Within ML-DFT-r2SCAN, F6 Hf1 O6 Ru2 in P6̄m2 is found to have an estimated electronic band gap of 0.3 eV.
Within ML-MS2, Ba1 Gd2 Mg1 O5 in P4/mbm is found to have an estimated electronic band gap of 3.0 eV.
Within ML-DFT-r2SCAN, YSAG (Y₃Sc₂Al₃O₁₂) is found to have an estimated electronic band gap of 4.9 eV.
Within ML-DFT-r2SCAN, Ga6Bi4Sb5Pd45 in R-3 is found to have an estimated electronic band gap of 0.0 eV.
Within ML-DFT-r2SCAN, Al1 Mg1 Mn1 Rh1 in P6̄m2 is found to have a free-carrier plasma frequency of 4.1 eV.
Within ML-r2SCAN+rVV10, Cr(110)/1L-phosphorene is found to have an unrelaxed work of adhesion of 5.0 J/m2.
Within ML-r2SCAN, from the Fermi surface, In2 Mg3 Rh5 Sr18 Zn3 in P1̄ is found to have a directionally averaged Drude plasma energy of 1.7 eV.
Within ML-r2SCAN+rVV10, Nb1 Sn2 (010) in Fddd is found to have a surface energy per unit area of 1.3 J/m2.